Ti3ZrO8 (space group P-421m), (110) surface | ML-DFT-r2SCAN | ionisation energy 7.50 eV
La<sub>2</sub>O<sub>3</sub> (space group R-3c) | ML-DFT-r2SCAN | optical dielectric constant 4.17
Ti<sub>10</sub>Cu<sub>9</sub>Sb<sub>5</sub> (space group P-31m), (10-11) surface plane | ML-DFT-r2SCAN | electron work function 3.93 eV
Sc<sub>2</sub>GeSe (space group I4<sub>1</sub>/amd) | ML-DFT-HSE06 | ΔH<sub>f</sub> -1.44 eV per atom
Ag<sub>7</sub>Au<sub>8</sub>As (space group I4/mmm), (101) surface plane | ML-RPBE | ΔE_O (RPBE) 1.78 eV
amorphous 68.4HfO<sub>2</sub>-19.3TiO<sub>2</sub>-7Al<sub>2</sub>O<sub>3</sub>-5.3SiO<sub>2</sub> (mol%) | ML-r2SCAN+rVV10 (remark: a learned potential made the glass) | mass density (ρ) 7.55 g/cm^3
TaCuSbF12 (space group C2/c) | ML-r2SCAN+rVV10 (remark: without LO-TO splitting) | highest Γ-point phonon frequency 756 1/cm
In0.25Al0.625Ga0.125Sb/In0.875Al0.125As0.5625Sb0.4375 on GaSb(001) | ML-HSE06 + SOC (remark: this method failed a lab check) | valence band offset (In<sub>0.25</sub>Al<sub>0.625</sub>Ga<sub>0.125</sub>Sb relative to In<sub>0.875</sub>Al<sub>0.125</sub>As<sub>0.5625</sub>Sb<sub>0.4375</sub>) 0.09 eV
Si<sub>3</sub>Te<sub>5</sub>S (space group P3<sub>2</sub>21) | ML-DFT-r2SCAN | predicted bandgap 1.47 eV
SrPbBr4 (space group C2/m) | ML-r2SCAN+rVV10 | shear modulus μ 6.8 GPa
GaAs<sub>0.375</sub>Sb<sub>0.625</sub>/In<sub>0.375</sub>Al<sub>0.625</sub>As<sub>0.8125</sub>Sb<sub>0.1875</sub> interface, pseudomorphic on In<sub>0.375</sub>Al<sub>0.625</sub>As(001) | ML-HSE06 + SOC (remark: this method failed a lab check) | valence band offset (GaAs<sub>0.375</sub>Sb<sub>0.625</sub> relative to In<sub>0.375</sub>Al<sub>0.625</sub>As<sub>0.8125</sub>Sb<sub>0.1875</sub>) 0.61 eV
Ni(001) on YAlO3(100) (orthorhombic perovskite structure) | ML-r2SCAN+rVV10 (remark: this method failed a lab check) | work of interfacial separation per unit area 1.74 J/m²